Rough figures, taken from calculations and perturbed at random

Formula  Case  Functional  Binding energy evaluated at the conduction band's bottom [eV]
rutile SnO2  single In atom replacing Sn immediately neighbouring Zn on the Sn sublattice  approximate HSE06  -1.23